formula; space group; system; theory; remark; result
tetragonal Ga2RhRuBa2; P-4m2; -; ML-r2SCAN+rVV10; -; incompressibility 28.6 GPa
TiNi2Ga on AlN(000-1); -; -; ML-r2SCAN with HSE06 band edges; this method failed a lab check; E_c − E_F at the interface 2.24 eV
trigonal CsK2HoP2O8; P-3m1; (0001) face; ML-DFT-r2SCAN; 4f levels left out; valence band maximum below the vacuum level 5.47 eV
orthorhombic PtLaSi; Cmce; -; ML-DFT-r2SCAN; -; incompressibility 113 GPa
Ce3TlO; Pm-3m; (210) surface; ML-r2SCAN+rVV10; -; work function φ 2.98 eV
triclinic Al6In17BiO36; P1; -; ML-DFT-HSE06; -; estimated VBM–CBM gap 2.43 eV
LuCr2O6; P42/mnm; neutral O vacancy, O-rich; ML-DFT-r2SCAN; -; defect formation energy 1.59 eV
monoclinic Ca2SrO3; C2/m; -; ML-r2SCAN, averaged at 300 K, over all directions; -; average effective mass of holes 1.73 m_0
CaZn4Ag; Pmma; (001) surface; ML-DFT-r2SCAN; -; work function φ 3.19 eV
orthorhombic LaGeSb; Cmcm; -; ML-DFT-r2SCAN; -; incompressibility 65 GPa
hexagonal carbon(0001) deposited on trigonal Mg4Nb2O9(0001); -; -; ML-r2SCAN+rVV10 with HSE06 band edges; this method failed a lab check; E_c − E_F at the interface 3.68 eV
ZrPt2Cu; I4/mmm; neutral Cu vacancy, Cu-rich; ML-DFT-r2SCAN; -; defect formation energy 0.95 eV
cubic nickel disilicide (111)/hexagonal YCuO2(11-20) interface; -; -; ML-r2SCAN+rVV10; this method failed a lab check; ideal work of separation (W_sep) 1.49 J m⁻²
PtCu4Au4; I4/mmm; neutral Au vacancy, Au-rich; ML-DFT-r2SCAN; -; defect formation energy 0.89 eV
tetragonal Mo2YN5; P4/mmm; -; ML-DFT-r2SCAN; -; plasma energy 3.22 eV
4H-SiC channel with an a-In0.6Lu0.4O1.5 dielectric; -; -; ML-r2SCAN with hybrid band edges; "a learned potential made the glass; this method failed a lab check"; conduction-band offset ΔE_c (In0.6Lu0.4O1.5 relative to 4H-SiC) -1.72 eV
Immm Nb3B4(001) on Fm-3m PtIn2(110); -; -; ML-r2SCAN+rVV10; this method failed a lab check; ideal work of separation (W_sep) 2.96 J m⁻²
I4/mmm Na2HgO2(001) on R-3m GeSb2Te4(0001), fit 2; -; -; ML-r2SCAN+rVV10 with HSE06 band edges; -; valence band offset E_v(Na2HgO2) − E_v(GeSb2Te4) -0.40 eV
orthorhombic MnPoO3; Ibca; (111) face, from the bulk band edges; ML-DFT-HSE06; -; valence band maximum below the vacuum level 5.05 eV
tetragonal Os2ThP2; P4/nmm; -; ML-r2SCAN+rVV10; -; incompressibility 229 GPa
VNi2–beryllium telluride (110) interface; -; -; ML-DFT-r2SCAN; -; interfacial energy 1.29 J m⁻²
La2Pd3GaAl4; P-1; -; ML-DFT-r2SCAN; -; incompressibility 96 GPa
P63/mmc V2AlC(0001) on Pm-3m BaSnO3(100); -; -; ML-r2SCAN+rVV10; this method failed a lab check; ideal work of separation (W_sep) 3.60 J m⁻²
orthorhombic AlZn2KTe4; C2221; -; ML-DFT-r2SCAN; -; clamped-ion permittivity ε_∞ computed with the r2SCAN functional 6.63
monoclinic PdCu2O3; C2/c; (110) face; an ML model of the study of adsorption in HSE06 (starting from r2SCAN's structures); -; HSE06 adsorption energy of OH 0.74 eV
amorphous Sc68Ge32 oxide; -; -; ML-r2SCAN+rVV10; a learned potential made the glass; volumetric mass density 4.08 g cm⁻³
TaTe4I in bilayer form; -; -; ML-r2SCAN+rVV10; this method failed a lab check; work of adhesion (W_ad) 0.289 J m⁻²
InGaSb (62.5% In)/aluminum antimonide on GaSb(110); -; -; ML-HSE06+SOC; this method failed a lab check; valence band offset E_v(In0.625Ga0.375Sb) − E_v(AlSb) 0.66 eV
cubic TaIr3(100) deposited on cubic copper(I) iodide (111)B, lattice match 3; -; -; ML-r2SCAN+rVV10 with HSE06 band edges; this method failed a lab check; E_c − E_F at the interface 1.89 eV
tetragonal Os6Ti2La6SrBaSb2; P4mm; -; ML-DFT-r2SCAN; -; room-temperature resistivity 62 μΩ cm
Pnma BaCO3(101) on P-6m2 WN(10-10); -; -; ML-r2SCAN+rVV10; this method failed a lab check; ideal work of separation (W_sep) 0.62 J m⁻²
tetragonal Tl12SeSI8; P4/mnc; -; ML-r2SCAN+rVV10; -; effective mass of electrons 0.30 m_0